- ScZr2Pt9 (P4/mmm): ML-r2SCAN single-crystal elastic constant C66 130.7 GPa
- C2Rh5Ga4 (Fmmm): ML-r2SCAN single-crystal elastic constant C66 60.3 GPa
- La2NiRuGa4 (I4/m): ML-r2SCAN single-crystal elastic constant C66 45.4 GPa
- HoCr6Ge6 (Amm2): ML-r2SCAN single-crystal elastic constant C66 86.8 GPa
- TaV2Te6 (C2/m): ML-r2SCAN+rVV10 single-crystal elastic constant C66 19.6 GPa
- BaCdSeO6 (Fmmm): ML-r2SCAN+U single-crystal elastic constant C66 18.3 GPa
- Pb4Zr3TiO12 (PZT 75/25) (Cm): ML-r2SCAN single-crystal elastic constant C66 42.3 GPa
- C20H28CuIr10O8 (P-1): ML-r2SCAN+rVV10 single-crystal elastic constant C66 19.2 GPa
- Sr3InBi3 (Pnma): ML-r2SCAN+rVV10 single-crystal elastic constant C66 21.2 GPa
- Sc4As3Te (Cmmm): ML-r2SCAN single-crystal elastic constant C66 46.4 GPa
- C22H30PdO4 (P-1): ML-r2SCAN+rVV10 single-crystal elastic constant C66 6.8 GPa
- La2IrMg (P21/m): ML-r2SCAN single-crystal elastic constant C66 18.6 GPa
- Ag4Au5Zn (P4/mmm): ML-r2SCAN single-crystal elastic constant C66 32.7 GPa
- BeGa2F6 (C2/c): ML-r2SCAN single-crystal elastic constant C66 14.1 GPa
- Ag2ZrS3 (P1): ML-r2SCAN single-crystal elastic constant C66 17.7 GPa
- BaSr3Ca2Cu3S9 (P1): ML-r2SCAN single-crystal elastic constant C66 28.1 GPa
- Ca2MnZrO6 (C2): ML-r2SCAN+U single-crystal elastic constant C66 93.4 GPa
- Ti2Mn2Ir2PdMg (C222): ML-r2SCAN single-crystal elastic constant C66 52.2 GPa
- KSr4La2ZrSe8 (P2/m): ML-r2SCAN+rVV10 single-crystal elastic constant C66 32.0 GPa
- CaMg3Si2S4O20 (P21): ML-r2SCAN+rVV10 single-crystal elastic constant C66 45.5 GPa
- Sc8FeCu2 (C2/m): ML-r2SCAN single-crystal elastic constant C66 43.8 GPa
- RbHoW2O8 (P-1): ML-r2SCAN single-crystal elastic constant C66 33.6 GPa
- K2CuVSe4 (Fddd): ML-r2SCAN+rVV10 single-crystal elastic constant C66 14.1 GPa
- Na3CaY5O10 (P-1): ML-r2SCAN single-crystal elastic constant C66 64.9 GPa